Approximate values from a learned model for possibly hypothetical materials:

La<sub>6</sub>YIn<sub>2</sub> (space group C2/m) / ML-r²SCAN / E<sub>form</sub>: -0.30 eV/atom
Zn4InAgGeTe4S4 (space group I-42m) / ML-r²SCAN / E<sub>form</sub>: -0.55 eV/atom
Li<sub>5</sub>Mn<sub>7</sub>Se<sub>8</sub>O<sub>8</sub> (space group P-4) / ML-HSE / E<sub>form</sub>: -1.37 eV/atom
Li<sub>3</sub>Mn<sub>4</sub>CoP<sub>4</sub> (space group Pccm) / ML-r²SCAN / E<sub>form</sub>: -0.67 eV/atom
InTcF6 (space group R-3) / ML-r2SCAN+U / E<sub>form</sub>: -2.48 eV/atom
ThHfPd<sub>6</sub> (space group P6<sub>3</sub>/mmc) / ML-r²SCAN / E<sub>form</sub>: -0.89 eV/atom
Ca<sub>2</sub>GdNbO<sub>6</sub> (space group Pc) / ML-r²SCAN / E<sub>form</sub>: -3.36 eV/atom
Y2NiPtAl4 (space group Amm2) / ML-r²SCAN / E<sub>form</sub>: -0.87 eV/atom